Estimated by a model fitted to DFT

Na(110) on polar orthorhombic hafnia-structured HfO2(110) was studied in ML-estimated r2SCAN+rVV10 (remark: this method failed a lab check: a work of adhesion's change between two substrates), where its interfacial work of separation equals 0.86 J/m2.
Within ML-estimated r2SCAN+rVV10, tetragonal LaOF(001) covered by cubic YSe(100) (remark: this method failed a lab check: work of separation) is found to have an interfacial work of separation of 1.43 J/m2.